Estimates for ideal, clean interfaces

InSb(110) [F4̄3m]/BeTe(110) [F4̄3m] by ML-r²SCAN+rVV10 → interface separation energy 0.28 J/m2
Fd-3m YIr2(110) on Imma Zn2SnO4(010) [spinel (110)] by ML-r²SCAN+rVV10 (remark: this method failed a lab check: work of separation) → interface separation energy 3.72 J/m2